Task: estimate the ML-HSE06 with spin–orbit coupling result for Si0.59375Ge0.40625/Ge on Si0.96875Sn0.03125(001) (remark: this method failed a lab check).
Answer: CBO (Ge relative to Si<sub>0.59375</sub>Ge<sub>0.40625</sub>) 0.25 eV

Q: What does ML-r2SCAN+rVV10 with HSE06 band edges give for the As<sub>2</sub>Te<sub>3</sub>(001)/ZnSe(110) heterojunction?
A: The VBO (As<sub>2</sub>Te<sub>3</sub> relative to ZnSe) is 0.90 eV.

Q: What does ML-HSE06 with spin–orbit coupling give for In0.625Ga0.375As/In0.6875Ga0.3125As on InP(001) (remark: this method failed a lab check)?
A: The CBO (In<sub>0.6875</sub>Ga<sub>0.3125</sub>As relative to In<sub>0.625</sub>Ga<sub>0.375</sub>As) is -0.03 eV.

Q: What does ML-DFT-r2SCAN give for a Ta<sub>4</sub>Ru(01-15) slab (#166)?
A: The work function is 4.57 eV.